Machine-learning estimates, not calculations

4H-SiC (#186), vacancy-assisted diffusion of substitutional S on Si sites, 2+ charge state by surrogate r²SCAN => migration barrier 5.98 eV
WC-type TaN (#187), vacancy-assisted diffusion of substitutional Mo on N sites by ML-estimated r²SCAN => migration barrier 4.9 eV
tetragonal ZrO2 (#137), interstitial Cr diffusion, 1+ charge state by estimated r²SCAN => migration barrier 2.17 eV
zinc-blende ZnS (#216), interstitial As diffusion, 1+ charge state by surrogate r²SCAN => migration barrier 0.8 eV
ordered crystalline ZnGaInO4 (#10), interstitial vanadium diffusion, 4+ charge state by estimated r²SCAN => migration barrier 1.41 eV
Ge, interstitial Y diffusion, 3+ charge state by ML-estimated r²SCAN => migration barrier 1.33 eV
Y3Al5O12 (Ia-3d), Sn migration by the interstitial mechanism, garnet, charge 0 by ML-predicted r²SCAN => migration barrier 0.71 eV
tetragonal SnO (#129), interstitial As diffusion, 3+ charge state by ML-estimated r²SCAN => migration barrier 1.15 eV
ZnTe, vacancy-assisted diffusion of substitutional Fe on Zn sites, 1+ charge state by ML-r²SCAN => migration barrier 1.54 eV
β-Si3N4 (#176), interstitial Br diffusion, 3+ charge state by ML-estimated HSE => migration barrier 0.65 eV
ZnSe, vacancy-assisted diffusion of substitutional Y on Zn sites, 1- charge state by estimated r²SCAN => migration barrier 1.6 eV
bulk 2H-WS2 (#194), interstitial Ta diffusion, 1+ charge state by surrogate r²SCAN => migration barrier 1.47 eV